Estimated by a model fitted to DFT

| crystal | method | remark | W_sep [J/m2] |
|---|---|---|---|
| PtSi(011) (MnP type) covered by Zr(0001) | ML-r2SCAN+rVV10 | this method has passed no lab check, and failed one on pairs that react | 4.07 |
| tetragonal SrNb₄O₆(001)/cubic CoAl₂O₄(100) stack | ML-r2SCAN+rVV10 | this method failed a lab check: work of separation | 2.48 |
| orthorhombic PtSi(011)/cubic YB₆(110) stack | ML-r2SCAN+rVV10 | - | 2.39 |
| α-V₃S(110)/tetragonal ZnF₂(100) stack | ML-r2SCAN+rVV10 | this method failed a lab check: work of separation | 1.38 |
| orthorhombic CuTe(001)/tetragonal MoSi₂(001) stack | ML-r2SCAN+rVV10 | - | 0.73 |
| rhombohedral Ni₃Se₂(101̄1)/monoclinic Hf₂Te(001) stack | ML-r2SCAN+rVV10 | - | 1.11 |
| Fm-3m Ni(111) on Fm-3m YH2(111) | ML-r2SCAN+rVV10 | - | 2.7 |
| P6222 NbSi2(0001) on Fm-3m Pd(110) | ML-r2SCAN+rVV10 | - | 4.26 |
| α-Ga(100)/trigonal BaMg₂P₂(0001) stack | ML-r2SCAN+rVV10 | this method failed a lab check: work of separation | 1.08 |
| P-3m1 La2O3(01-11) on P21/m In6S7(101) | ML-r2SCAN+rVV10 | - | 0.82 |
| cubic ZrMo₂(100)/rhombohedral CdCN₂(011̄2) stack | ML-r2SCAN+rVV10 | this method failed a lab check: work of separation | 2.08 |
| fluorite ThO₂(111)/hexagonal PbI₂(0001) [4H polytype] stack | ML-r2SCAN+rVV10 | - | 0.27 |
| ZnAl₂O₄(001) (spinel type) covered by Co(0001) | ML-r2SCAN+rVV10 | this method failed a lab check: a work of adhesion's change between two substrates | 1.25 |
| cubic CeO₂(111)/orthorhombic Rb₂S₃(110) stack | ML-r2SCAN+rVV10 | - | 0.39 |
| Fm-3m Cs2ZrCl6(110) on P-4m2 AlInAs2(100) [zincblende (110)] | ML-r2SCAN+rVV10 | - | 0.24 |
| tetragonal MnF₂(100)/rhombohedral KErTe₂(101̄4) stack | ML-r2SCAN+rVV10 | - | 0.69 |
| Ru(0001) on TiSi(210) (FeB structure) | ML-r2SCAN+rVV10 | this method has passed no lab check, and failed one on pairs that react | 4.62 |
| orthorhombic CaZrO₃(010)/tetragonal Bi₂OS₂(001) stack | ML-r2SCAN+rVV10 | - | 1.1 |
| orthorhombic Zr₃AlN(010)/fcc Au(110) stack | ML-r2SCAN+rVV10 | - | 4.1 |
| CsCl-type PrHg(111)/rhombohedral Ti₈C₅(0001) stack | ML-r2SCAN+rVV10 | - | 2.66 |
| α2-Ti₃Al(0001)/SnSe(010) [Cmcm] stack | ML-r2SCAN+rVV10 | this method failed a lab check: work of separation | 2.22 |
| cubic ScPt₃(110)/orthorhombic Sb₂S₃(100) stack | ML-r2SCAN+rVV10 | this method failed a lab check: work of separation | 1.8 |
| tetragonal CoPt(101)/body-centered tetragonal In(101) stack | ML-r2SCAN+rVV10 | - | 2.28 |
| cubic ScSe(100)/cubic FeNi₃(100) stack | ML-r2SCAN+rVV10 | - | 2.53 |